Surrogate-model predictions (not first-principles results)

We ran ML-hybrid DFT (HSE06) on the (0001) surface plane of PbSiC2 in P3m1 (from the bulk band edges) and found that its E_vac − E_VBM is 4.5 eV.
We ran ML-DFT (r2SCAN) on the (110) surface plane of Zn2Ge3O8 in C2/m (from the bulk band edges) and found that its E_vac − E_VBM is 7.9 eV.
When the (11-6) surface of Rb2WO2F4 in C2/m (from the bulk band edges) is calculated with ML-DFT (r2SCAN), the E_vac − E_VBM is 7.3 eV.
When the (010) surface plane of NbMoO4 in Cmmm (from the bulk band edges) is calculated with ML-hybrid DFT (HSE06), the E_vac − E_VBM is 5.4 eV.
We ran ML-DFT (r2SCAN) on the (102) surface plane of Li2SrHfF8 in I-4 (from the bulk band edges) and found that its E_vac − E_VBM is 9.3 eV.
When the (112) surface plane of Ca3IrO5 in I4/mcm (from the bulk band edges) is calculated with ML-hybrid DFT (HSE06), the E_vac − E_VBM is 3.6 eV.
When the (210) surface of LiCu2PSe4 in Pmn21 (from the bulk band edges) is calculated with ML-r2SCAN+rVV10, the E_vac − E_VBM is 5.2 eV.
We ran ML-hybrid DFT (HSE06) on the (001) surface plane of K2WS4 in Pnma (from the bulk band edges) and found that its E_vac − E_VBM is 5.6 eV.
When the (02-1) surface plane of NaSb2F12 in P-1 (from the bulk band edges) is calculated with ML-r2SCAN+rVV10, the E_vac − E_VBM is 10.8 eV.
We ran ML-hybrid DFT (HSE06) on the (0001) surface plane of SrMg2N2 in P-3m1 (from the bulk band edges) and found that its E_vac − E_VBM is 3.6 eV.
When the (0001) surface plane of Ba2Mg2Sb2O in P63/mmc (from the bulk band edges) is calculated with ML-DFT (r2SCAN), the E_vac − E_VBM is 3.1 eV.
We ran ML-hybrid DFT (HSE06) on the (101) surface plane of Cu3Ta7O19 in P21/m (from the bulk band edges) and found that its E_vac − E_VBM is 6.9 eV.
We ran ML-DFT (r2SCAN) on the (110) surface of SrO2 in Pna21 (from the bulk band edges) and found that its E_vac − E_VBM is 4.4 eV.
We ran ML-hybrid DFT (HSE06) on the (01-12) surface plane of GaBiF6 in R-3 (from the bulk band edges) and found that its E_vac − E_VBM is 9.4 eV.
When the (121) surface plane of KAgS5 in Ibam (from the bulk band edges) is calculated with ML-hybrid DFT (HSE06), the E_vac − E_VBM is 5.5 eV.
When the (001) surface plane of magnesium telluride in P42/mmc (from the bulk band edges) is calculated with ML-r2SCAN+rVV10, the E_vac − E_VBM is 6.2 eV.